Estimates for ideal, clean interfaces

1. P6/mmm YSi2 (10-11) deposited on I41/amd SrCu2O2 (100): estimated r2SCAN+rVV10 (remark: this method failed a lab check: work of separation) work of separation 1.08 J/m²
2. Fm-3m YH2 (111) deposited on R-3m HgIn (01-12): estimated r2SCAN+rVV10 work of separation 1.31 J/m²
3. P63/mmc MoTe2 (0001) deposited on P-3m1 BaMg2Bi2 (0001): estimated r2SCAN+rVV10 work of separation 0.36 J/m²
4. R-3m KDyS2(0001) on I4/mmm Ba2SnO4(001): estimated r2SCAN+rVV10 work of separation 0.42 J/m²
5. P63/mmc Ru2B3 (10-11) deposited on Fm-3m Ag (111): estimated r2SCAN+rVV10 work of separation 2.71 J/m²
6. I4/mmm Gd2BiO2(001) on P-4m2 AlInP2(112) [zincblende (110)]: estimated r2SCAN+rVV10 (remark: this method failed a lab check: work of separation) work of separation 1.87 J/m²
7. Pnma Cr3C (001) deposited on P6/mmm HfB2 (0001): estimated r2SCAN+rVV10 work of separation 6.54 J/m²
8. P63/mmc AlTi4N3 (0001) deposited on Fm-3m Rb2Se (110): estimated r2SCAN+rVV10 (remark: this method failed a lab check: work of separation) work of separation 1.03 J/m²
9. cubic perovskite-structured SrVO3 (110)/Sn (100) interface: estimated r2SCAN+rVV10 (remark: this method has passed no lab check, and failed one on pairs that react) work of separation 0.62 J/m²
10. Fm-3m VN(100) on P42/mnm GeO2(100): estimated r2SCAN+rVV10 (remark: this method failed a lab check: work of separation) work of separation 1.26 J/m²
11. Fd-3m TiW (100) [bcc (100)] deposited on Fm-3m NiSi2 (111): estimated r2SCAN+rVV10 work of separation 4.24 J/m²
12. R-3 Mo3Te4(10-11) on Pm-3m LiTl(110): estimated r2SCAN+rVV10 work of separation 1.05 J/m²
13. I-42d CuPN2 (101) deposited on F-43m CuI (110): estimated r2SCAN+rVV10 work of separation 0.87 J/m²
14. Cmcm NiB (111) deposited on Pm-3m LaPd3 (100): estimated r2SCAN+rVV10 work of separation 3.21 J/m²
15. Fm-3m LaTe (100) deposited on Fm-3m Pb (110): estimated r2SCAN+rVV10 work of separation 0.84 J/m²
16. P42/mnm TaO2 (100) deposited on P6322 Ni3N (0001): estimated r2SCAN+rVV10 work of separation 2.08 J/m²
17. P63/m Nb3S4 (11-20) deposited on Im-3m Li (100): estimated r2SCAN+rVV10 work of separation 1.83 J/m²
18. P6/mmm YGa2 (10-11) deposited on Fm-3m VH2 (111): estimated r2SCAN+rVV10 work of separation 1.87 J/m²
19. Rh(111) on Ga2O3(0001) (corundum structure): estimated r2SCAN+rVV10 (remark: this method failed a lab check: a work of adhesion's change between two substrates) work of separation 1.49 J/m²
20. Fm-3m NdSb (100) deposited on P2/c InTaO4 (010): estimated r2SCAN+rVV10 (remark: this method failed a lab check: work of separation) work of separation 1.14 J/m²
21. P213 CoSi (100) deposited on R-3m Ti5Al2C3 (0001): estimated r2SCAN+rVV10 work of separation 4.52 J/m²
22. P4/mbm Hf3Ge2 (110) deposited on Pm-3m Sr3BiN (110): estimated r2SCAN+rVV10 (remark: this method failed a lab check: work of separation) work of separation 1.38 J/m²
23. Pm-3m Ti3AlN (110) deposited on P21/c Ba3As14 (010): estimated r2SCAN+rVV10 (remark: this method failed a lab check: work of separation) work of separation 3.16 J/m²
24. P-3m1 Sc2C (0001) deposited on Fm-3m ZrC (100): estimated r2SCAN+rVV10 work of separation 2.59 J/m²